Every entry in this file is a machine-learned estimate of what the listed functional would return, not a calculated or measured result. Some random noise has been added.

The table lists the ML-predicted HSE06 hybrid DFT binding energy of the added interstitial for the vacancy-centred Zn2V cluster in diamond-cubic germanium after capturing an extra silver atom between lattice sites (remark: all defects neutral) as 3.3 eV.
Checked the ML-predicted HSE06 hybrid DFT association energy (positive if bound) for neutral pair from neutral constituents for Mg on Si's site next to interstitial Au in zinc-blende SiGe (F-43m, an ordered alloy) and got about 1.8 eV.
With exchange and correlation described by ML-predicted HSE06 hybrid DFT, the association energy for neutral pair from neutral constituents (energy released on pairing) for the (Ta(i) + Ti(i)) complex in diamond-cubic Ge is 1.45 eV.
The ML-predicted HSE06 hybrid DFT data give the binding energy (positive if they attract) (between neutral defects) for the lithium–hafnium complex (Li_i–Hf_Si) in Si-I as 0.37 eV.
Density functional theory with ML-predicted HSE06 hybrid DFT puts the pair binding energy (positive = bound) for neutral pair from neutral constituents for the Zn-Sr pair (Znᵢ–Sr_{Ge}) in diamond-cubic Ge (Fd3̄m, #227) at 2.9 eV.
Evaluating the incremental interstitial binding energy for a vacant site bordered by four Be in substitutional positions in silicon-I after capturing a single hydrogen interstitial (remark: all defects neutral) with ML-predicted HSE06 hybrid DFT gives 1.70 eV.
ML-predicted HSE06 hybrid DFT predicts the binding energy (positive means attraction) for neutral defects for the Mo-Ti pair (Mo_Si–Ti_i) in diamond cubic elemental silicon to be 2.3 eV.
Using ML-predicted HSE06 hybrid DFT, we find that the pair binding energy (positive if bound) for neutral defects for a complex of substitutional aluminum on the silicon site and substitutional sulfur on the silicon site in zinc-blende Si0.5Ge0.5 (long-range-ordered alloy) is about 1.6 eV.
Q: What is the ML-predicted HSE06 hybrid DFT association energy for neutral pair from neutral constituents (isolated defects minus complex) for a germanium–selenium defect pair (Ge$_{\mathrm{Si}}$–Se$_{\mathrm{Si}}$) in diamond cubic silicon (#227)? A: 0.3 eV.
If you need the binding energy (positive if they attract) (between neutral defects) for the (Na_Ge + Sn_Si) complex in zinc-blende Si0.5Ge0.5 (alloy in an ordered configuration), ML-predicted HSE06 hybrid DFT gives about 1.3 eV.
